Properties predicted by machine learning for possibly hypothetical materials (not simulated directly)

Calculations on the (001) surface of Sc3CoP4 in Immm with ML-RPBE yield an adsorption energy of H by RPBE of 0.23 eV.
With an ML model of the study of adsorption in HSE06+D4 (starting from r2SCAN+rVV10's structures), we obtain for the (010) orthorhombic Hg₂CuAsS₄ surface in #31 an adsorption energy of C by HSE06+D4 of 4.61 eV.
With an ML model of the study of adsorption in HSE06+D4 (starting from r2SCAN's structures), we obtain for the (11-21) surface of ScMoGe in P-62m an adsorption energy of CO by HSE06+D4 of -3.10 eV.
With ML-r2SCAN, we obtain for the (10-10) surface of Y2CTe in P63/mmc an adsorption energy of OH by r2SCAN of -1.52 eV.
With an ML model of the study of adsorption in HSE06+D4 (starting from r2SCAN's structures), we obtain for the (101) surface of CaCu5Al7 in Imm2 an adsorption energy of COOH by HSE06+D4 of -1.74 eV.
With ML-r2SCAN, we obtain for the (112) tetragonal PtNi₂Mn surface in #123 an adsorption energy of O by r2SCAN of -0.21 eV.
With an ML model of the study of adsorption in HSE06+D4 (starting from r2SCAN's structures), we obtain for the (001) monoclinic Be₂B₅C₅ surface in #11 an adsorption energy of H2O by HSE06+D4 of -1.07 eV.
Calculations on the (001) tetragonal AlTi₂Ge₃ surface in #99 with an ML model of the study of adsorption in HSE06 (starting from r2SCAN's structures) yield an adsorption energy of H by HSE06 of 0.08 eV.